Surrogate-model predictions

Crystal & Space group & System & Functional & Result \\
\hline
HfZrO4 & Pc & complex of Al substituting for Zr and a Li atom at an interstitial site, an ordered alloy & surrogate HSE06 & binding energy at E_F = mid-gap 0.86 eV \\
wurtzite GaN & - & Sr_Ga-Be_i complex & ML-estimated HSE06 & binding energy in the neutral charge state 4.1 eV \\
germanium & - & N atom at an interstitial site beside an As atom occupying a Ge site & surrogate HSE06 & fixed-charge binding energy for As_Ge(+1) + N_i(-1) → As_Ge–N_i(0) 0.71 eV \\
fluorite CeO2 & - & interstitial Cu atom and one Al atom in place of a host Ce atom side by side & ML-estimated HSE06 & binding energy (positive if they attract) (between neutral defects) 3.66 eV \\
β-Si3N4 & - & Li on Si's site next to interstitial H & ML-predicted HSE06 & binding energy, neutral complex from neutral partners 4.99 eV \\
wurtzite BeO & P6_3mc & vanadium in an interstitial position complexed with F in an interstitial position & estimated DFT-HSE06 & binding energy E_b for F_i⁻¹ + vanadium_i⁰ → (F_i–vanadium_i)⁻¹ (positive if bound) 0.98 eV \\
zinc-blende InP & F-43m & nearest-neighbour configuration of Mg at a site normally held by In and the P interstitial & estimated HSE06 & binding energy of the 0 complex 0.84 eV \\
wurtzite AlN & - & Mo in place of one Al atom paired with substitutional Si on the Al sublattice & ML-HSE06 & binding energy (positive if they attract) (Mo_Al(-1) + Si_Al(-1) → Mo_Al–Si_Al(-2)) 1.25 eV \\
monoclinic ZrO2 & P21/c & extra F atom between lattice sites and Se substituting for O on neighbouring sites & ML-estimated HSE06 & stabilization energy of the pair in Se_O(+2) + F_i(-1) → Se_O–F_i(+1) 1.68 eV \\
4H-SiC & - & Mg atom occupying a Si site next to substitutional Pt on the C sublattice & ML-HSE06 & binding energy of the complex formed via Mg_Si(+1) + Pt_C(+2) → Mg_Si–Pt_C(+3) 3.14 eV \\
C & Fd-3m & germanium on the carbon site next to a manganese atom at an interstitial site & ML-predicted HSE06 & complex binding energy, Ge_C(0) + Mn_i(+2) → Ge_C–Mn_i(+2) 0.3 eV \\
alpha-quartz SiO2 & P3221 & F_i interstitial next to an O_i interstitial & ML-HSE06 & equilibrium binding energy at the valence band's top 0.52 eV \\
rhombohedral LaAlO3 & - & complex of Hf replacing an Al atom and Sc substituting for Al & ML-estimated HSE06 & energy lowering upon pairing, Hf_Al(+1) + Sc_Al(0) → Hf_Al–Sc_Al(+1) 0.07 eV \\
α-Al2O3 & - & B_Al substitutional defect adjacent to a single Na interstitial & surrogate HSE06 & binding energy (positive if they attract) (B_Al(-2) + Na_i(+1) → B_Al–Na_i(-1)) 2.26 eV \\
bixbyite In2O3 & - & nearest-neighbor pair of Sn in place of one In atom and substitutional Be on the In sublattice & ML-predicted HSE06 & binding energy (positive if they attract) (Be_In(0) + Sn_In(+1) → Be_In–Sn_In(+1)) 0.15 eV \\
monoclinic HfO2 & P21/c & substitutional As on the O site as a nearest neighbour of Ag at a site normally held by Hf & ML-HSE06 & neutral-state association energy 5.74 eV \\